Estimates, from a fitted model

# ML-estimated band gap energy [eV]; ML-estimated thermal conductivity [W/(cm K)]; ML-estimated average volume per atom [Å^3]; ML-estimated bulk modulus [GPa]
La$_{2}$VPdO$_{6}$ 0.66 0.0236 12.78 145
Lu0.6Nd0.4AsO4 5.4 0.062 13.20 138
Hg3IPSe4 2.2 0.00384 28.4 26.6
CsCd$_{4}$La$_{5}$Te$_{12}$ 1.5 0.0056 34.7 28.3
NaBiSeO 1.1 0.0092 20.6 49.1
Rb$_{5}$Bi$_{3}$S$_{2}$O$_{5}$ 2.2 0.0075 25.0 25.4
Sr$_{1.6}$Ba$_{2.4}$Sb$_{2}$O 1.0 0.0088 33.0 39.3
Ga$_{1.98}$Al$_{0.02}$Sn$_{2}$S$_{5}$ 2.1 0.0114 23.6 31.5
GaN$_{0.9999}$C$_{0.0001}$ 3.4 1.81 11.47 207
RbBaB5O9 4.3 0.0260 12.78 36.7
cubic In$_{0.48}$Ga$_{0.52}$Sb$_{0.827}$As$_{0.173}$ [#216] 0.36 0.0433 29.8 56
MoSe1.9S0.1 1.5 0.231 19.95 47.2
AsO$_{2}$F 4.8 0.059 12.63 28.2
TiZnTe₃ 0.21 0.0089 27.4 31.1
ScHfAgS$_{4}$ 1.7 0.0146 21.5 78
Ca$_{3}$Dy$_{4}$Fe$_{2}$Cl$_{2}$O$_{10}$ 2.3 0.0216 14.51 107